Values estimated by a neural network (not simulated directly)

FrPaOS2 [P21/m], at 300 K | ML-r²SCAN+rVV10 | phonon thermal conductivity (κ$_{ph}$): 1.1 W/(m·K)
Ba$_2$TaMoO$_6$ [Fm-3m] | ML-DFT-r2SCAN | min(E$_{non}$-FM) − E$_{FM}$: -129 meV per magnetic atom
Mg$_3$Cd$_2$O$_5$ [P6$_3$/mmc] | ML-DFT-r2SCAN | hydrostatic pressure coefficient of the energy gap: 16 meV/GPa
interface of Si$_{0.5}$Ge$_{0.4375}$Sn$_{0.0625}$ with AlAs$_{0.625}$Sb$_{0.375}$, coherently strained to (001)-oriented AlP$_{0.5625}$Sb$_{0.4375}$ | ML-HSE06+SOC | estimated E$_g$(Si$_{0.5}$Ge$_{0.4375}$Sn$_{0.0625}$): 0.6 eV